Task: estimate the ML-r²SCAN result for Y5Mg4Ga (P4/mmm).
Answer: elastic tensor component C66 47.9 GPa

Task: estimate the ML-r²SCAN result for La2Au4InSb3 (P-4m2).
Answer: elastic tensor component C66 24.2 GPa